Within ML-r2SCAN, a-Si0.56Bi0.27Lu0.17O1.78 (remark: a learned potential made the glass) is found to have a static relative permittivity of 9.7.
Within ML-r2SCAN, Ta2MnSi2N6 [Cmcm] is found to have a K0 of 225 GPa.
Within ML-G0W0 with spin-orbit coupling, Ra12HgSc11O36 [P1] is found to have an estimated band gap Eg of 2.12 eV.
Within ML-HSE06 + spin-orbit coupling, the interface of ZnTe with InGaAs (75% In), pseudomorphic on GaSb(001) (remark: this method failed a lab check) is found to have a band offset CBM(In0.75Ga0.25As) − CBM(ZnTe) of -1.54 eV.
Within ML-r2SCAN, a (111)-oriented surface of Li2Ag6Si [P4_2/mnm] is found to have a WF of 3.89 eV.
Within ML-r²SCAN+rVV10 with HSE06 band edges, a film of Co(0001) on TeO2(101) is found to have an electron injection barrier of 1.79 eV.
Within ML-r²SCAN+rVV10 with HSE06 band edges, TaSi2(0001) on an InAs(110) substrate (remark: this method failed a lab check) is found to have an electron injection barrier of -0.40 eV.
Within ML-r²SCAN+rVV10, Sc5Ni4Ge6 [Immm] is found to have a K0 of 127 GPa.
Sc3RhSi3 [C2/m] was studied in ML-r2SCAN, where its K0 equals 124 GPa.
Cs4NaNp3O12 [Immm] was studied in ML-r2SCAN, where its shear modulus G equals 34.6 GPa.
a film of Ga(010) on Ti-terminated TiB2(0001) was studied in ML-r²SCAN+rVV10 (remark: this method failed a lab check), where its separation work equals 3.80 J m-2.
Within ML-r²SCAN+rVV10, a neutral vacancy on the Te sublattice in Au3TeAs4 [Immm] (Te-rich regime) is found to have a defect formation energy of 0.74 eV.